A machine-learned model estimated all of the following values to approximate the stated functional; they are not calculations or measurements. Some random noise has been added.

If you need the binding energy (energy released when two neutral defects form a neutral pair) for the nearest-neighbour pair of one vanadium atom in place of a host Si atom and the Al_i defect in SiGe (F-43m), ML-HSE06 gives 1.7 eV.
Method: ML-HSE06; property: incremental binding energy (separate cluster and interstitial minus the combined complex, all neutral); structure: Ta at an interstitial site held at the dopant-decorated vacancy CV in Si (Fd-3m); value: about 4.5 eV.
[ML-HSE06] The capture energy (drop in energy on adding one neutral interstitial to the neutral cluster) for a single W interstitial held at a complex of one vacancy and four N on adjoining lattice sites in silicon is about -0.2 eV.
If ML-HSE06 is used for a vacancy decorated with two In and two Sn on adjacent substitutional sites in Ge, the resulting total binding energy (energy released on assembling the neutral cluster from isolated neutral defects) is about 2.96 eV.
Checked the ML-HSE06 sequential binding energy (energy with which the preformed neutral cluster holds one further neutral interstitial) for interstitial B bound to the vacancy-centred Te3V cluster in silicon and got 1.56 eV.
If you need the neutral-interstitial binding energy for a vacancy with four S on neighbouring lattice sites in germanium with interstitial B attached, ML-HSE06 gives 3.58 eV.
In this work, the neutral-pair binding energy for one vanadium atom in an interstitial position in the first coordination shell of Ta substituting for Si in silicon at the ML-HSE06 level is 1.9 eV.
For SiGe with one C atom in place of a host Si atom sitting right next to substitutional Y on the Si site, we find the ML-HSE06 neutral-pair binding energy (positive when the pair is more stable than its separate neutral parts) to be about 0.6 eV.
Evaluating the binding energy of the added interstitial for interstitial Fe added to a complex of one vacancy and four N on adjoining lattice sites in germanium (remark: all defects neutral) with ML-HSE06 gives 1.4 eV.
When Na at a site normally held by Ge and substitutional Ni on the Ge site in adjacent positions in the germanium lattice (remark: all defects neutral) is treated with ML-HSE06, the pair binding energy is 1.4 eV.
Entry for an interstitial Zn atom and N substituting for Si in adjacent positions in the SiGe lattice: ML-HSE06 neutral complex binding energy = about 2.13 eV.
In ML-HSE06, the sequential binding energy (energy with which the preformed neutral cluster holds one further neutral interstitial) associated with the vacancy-dopant cluster BiV in Si with a single B interstitial attached is about 6.15 eV.
In the case of a monovacancy with one Al and two B substituted in its first shell in Si, the cluster binding energy (isolated neutral vacancy and dopants minus the neutral cluster) from ML-HSE06 is 2.5 eV.
